CdInPSe in R3m, Hᵢ | ML-hybrid DFT (HSE06) (remark: further charges may be stable) | ε(+1/0) − Ev 1.36 eV